formula, functional, remark, hole barrier from the first layer into the second [eV]
β-Al1.5In0.25Ga0.25O3/β-Al1.25In0.25Ga0.5O3 on β-Al1.5In0.25Ga0.25O3(010), an ML model of a dielectric-dependent hybrid + SOC, this method failed a lab check, -0.1